Compound & Symmetry & Case & Functional & Remark & Result \\
\hline
(11-22)-oriented YTlCu2Au2 surface & P-6m2 & - & ML-r2SCAN meta-GGA & - & surface energy per unit area 0.9 J/m² \\
BaLaS4 & P4/nbm & point defect Ge_S, growth conditions giving the lowest defect formation energy & ML-r2SCAN+rVV10 with HSE06 band edges & further charges may be stable & energy of defect formation with the Fermi level at the gap centre 2.6 eV \\